Estimates for ideal, clean interfaces

{"formula": "ScAl3 (100) [Pm-3m]/PdTe2 (0001) [P-3m1] interface", "xc": "estimated r²SCAN+rVV10", "work of separation [J m⁻²]": 1.55}
{"formula": "F-43m GaAs(100) on I4mm Pb2ZrTiO6(110) [perovskite (100)]", "xc": "estimated r²SCAN+rVV10", "work of separation [J m⁻²]": 1.27}